Estimates, from a fitted model

For each compound: ML-estimated volume per atom [Å³ per atom]; ML-estimated bulk modulus [GPa]; ML-estimated highest phonon frequency [THz]; ML-estimated thermal conductivity [W/(m K)]
Cs8Zr3Mo2O16 | 20.4, 44, 26, 0.92
K3GdH2Ge3O10 | 14.93, 52, 43, 1.60
RbNaNbOF5 | 16.49, 28, 26, 0.97
Cr4CuLu2O16 | 14.10, 71, 31, 2.52
Fe2Ti4O11 | 11.41, 180, 24, 5.0
K2SO2 | 19.74, 28, 26, 1.62
ZrNH5C6Cl4O2 (P21/c, #14) | 15.37, 11, 99, 1.75
Li5ErS4 | 17.37, 47, 12, 3.17
Rh2Sn4Cl7 (P212121, #19) | 24.9, 27, 8.9, 0.79
Al6Zn10S19 | 20.2, 64, 14, 2.90
CrSeBr | 23.5, 19, 8.8, 3.70
Ba2CuH0.3F5.7 | 15.22, 53, 27, 1.24
NbH7ZnN2O4 | 9.18, 40, 85, 1.43
Mn2LiGaS4 | 21.1, 55, 12, 4.31
Rb2Tl2VCu2S8 | 25.1, 26, 14, 0.59
FeHg | 16.38, 90, 6.1, 19.8
CoH10N2OF5 | 8.22, 31, 84, 1.82
AsBrOF8 | 15.08, 11, 29, 0.96
K3Os4Cl15 | 25.6, 18, 11, 1.60
Rb2AgInAs2 | 30.8, 25, 6.9, 0.93
DySb3 | 26.9, 57, 4.7, 13.6
MgAl2As2H2S10 | 21.3, 25, 35, 1.53
H7PdO4F3 | 8.93, 25, 83, 1.92
RbPN2 | 14.55, 90, 36, 5.4
V0.8Nb0.2As | 15.65, 140, 9.3, 6.6
K2B12S8Cl12Ag17 | 20.0, 31, 30, 0.61
ZrIn | 21.9, 90, 5.8, 27.3
GdY3Cd4O10 | 14.14, 140, 19, 2.00
H12Zr3B2FO | 8.74, 58, 72, 3.11
KTbSe2 (R-3m, #166) | 29.0, 39, 5.5, 2.73
C6H10OB2Cl2 | 11.02, 9, 100, 2.34
C2/c TbTaSe4 | 24.3, 57, 7.5, 1.26